Estimates, from a fitted model

For each compound: ML-estimated atomic volume Ω [Å³]; ML-estimated thermal conductivity κ [W/(m K)]
PrSnW2 21.0 8.7
Rb3P3H5O0.02N0.98 20.4 0.93
Cu3Pd2SO8 12.40 3.72
Sr2CaPd3O6 (space group Fmmm) 13.88 3.51
PbV2TeO8 13.80 1.15
ErMgMo2O8 13.87 2.84
MgCo3B4 8.75 26.2
Mn4Bi3Te2As3O8 17.65 1.20
BaTi(YO3)2 13.71 1.98
CsVAs2O8 15.89 1.86
C21H12F7N1.3Ag0.7O2 (space group P-1) 10.83 2.45
ZnP2H16C5Br2O9 (space group P-1) 10.82 1.04
Tb2Al6Ge4Au (space group R-3m) 20.2 19.5
CdSbIS2 26.4 0.64
Nb2H18O6Se3 11.31 2.05
CaP2H8CN2O5 (space group C2/c) 9.89 1.11
NaHoW2O8 12.45 2.68
CaH2TeO4 (space group Pnma) 12.66 1.60
TlBr3 33.8 0.433
SrAl2S4 23.3 2.29
N3Mo6P10O38 13.23 3.56
Ir3Si7Sn 15.47 11.3
Rb3SbO4 (space group Fmmm) 21.0 1.56
C5H6Br2HgI2N2 17.45 1.24
Cd9B4P3Cl3O18 13.67 1.88
Mg3AlSiH9Cl2O 13.17 1.88
BeSc2S4 19.33 3.98
Li2ZnSiO4 10.25 6.1
Mg2Mn2CrO9 11.43 3.61
Rb3CdBr5 36.6 0.65
LaPOs6AuPt14 15.56 10.1
B0.9Ga0.1N 8.51 36.9